Rough figures, taken from calculations and perturbed at random

Compound  Case  Method  Remark  (2-/1-) CTL below the CBM [eV]
monoclinic HfO<sub>2</sub>  C at the O position next to F at the O position  approximate HSE06  at or just beyond a band edge in HSE06  0.14